Compound  Symmetry  System  Theory  Remark  Result
Ta-ended Ta2N(10−11) (ε-Fe2N structure)–V(110) interface  -  -  ML-r²SCAN+rVV10  this method failed a lab check  W_sep 4.8 J m-2
monoclinic ZnInAlTe4  P2/m, No. 10  (001) surface  ML-r²SCAN+rVV10  -  valence band maximum below the vacuum level 5.4 eV
tetragonal AgCu2PSe4  I-42m, No. 121  substitutional Mg impurity at the Cu site, at the defect's most favorable μ limit  ML-r²SCAN with HSE06 band edges  further charges may be stable  defect formation enthalpy with the Fermi energy at midgap 0.9 eV
trigonal Na6SeS5  P31m, No. 157  (10-10) surface  ML-r²SCAN+rVV10  -  surface energy 0.5 J m-2